monoclinic C7H13I2N3O2 [P2_1] | ML-HSE06 hybrid DFT | estimated band gap 3.98 eV
Ca4Si4AsP7 [P21/c] | an ML model of an optimally tuned hybrid | estimated band gap 1.93 eV
C13H9N2O3ReCr [P-1] | ML-HSE06 hybrid DFT | estimated band gap 3.29 eV
FeCu2Ge2Pd3O10 [C2/c] | ML-HSE06 hybrid DFT | estimated band gap 1.73 eV
SrCrGe2O6 [P21/c] | ML-HSE06 hybrid DFT | estimated band gap 2.49 eV
triclinic H3Pd2C3O3 [P-1] | ML-HSE06+D3 | estimated band gap 2.47 eV
rhombohedral Sr2MgSb2 [R-3] | ML-HSE06 hybrid DFT | estimated band gap 1.43 eV
Ca3Al2C3O12 [Ia-3d] | ML-GW (G₀W₀@r2SCAN) | estimated band gap 8.78 eV
zircon-type NbBO4 | ML-DD-RSH-CAM with spin-orbit coupling | estimated band gap 5.10 eV
monoclinic Sr4CO2S [P2/m] | ML-HSE06 hybrid DFT | estimated band gap 1.84 eV
monoclinic Tl2OsO5 [P2_1/c] | ML-HSE06 hybrid DFT | estimated band gap 2.00 eV
triclinic C14H17IO [P-1] | ML-HSE06 hybrid DFT | estimated band gap 4.15 eV
BaOs2BiP [P4/mmm] | ML-HSE06 hybrid DFT | estimated band gap 0.00 eV
orthorhombic MoAl3GeN5 [C222_1] | ML-HSE06 hybrid DFT | estimated band gap 1.12 eV
monoclinic KSc5Se8 [C2/m] | ML-DD-r2SCANH with spin-orbit coupling | estimated band gap 2.11 eV
orthorhombic Mn2Pa2O7 [Cmmm] | ML-HSE06 hybrid DFT | estimated band gap 2.89 eV
BiSc3(AlO3)4 [R32] | ML-G0W0 with spin-orbit coupling | estimated band gap 5.12 eV
triclinic Na4LaSi3Ni4Ag6O9 [P1] | ML-HSE06 hybrid DFT | estimated band gap 0.00 eV
C28H12F4Cl2N2 [P-1] | ML-HSE06 hybrid DFT | estimated band gap 2.66 eV
monoclinic As12H9FN2O [Cc] | ML-HSE06 hybrid DFT | estimated band gap 2.20 eV
orthorhombic CsBeCrS3 [Cmcm] | ML-HSE06 hybrid DFT | estimated band gap 2.36 eV
tetragonal Sr2La2Ge2O [I4/mmm] | ML-HSE06 hybrid DFT | estimated band gap 0.00 eV
tetragonal ZnSiP2 (zinc silicon phosphide) [I-42d] | an ML model of an optimally tuned hybrid | estimated band gap 2.12 eV
RaSr5YTlBr16 [P21] | ML-HSE06 hybrid DFT | estimated band gap 5.00 eV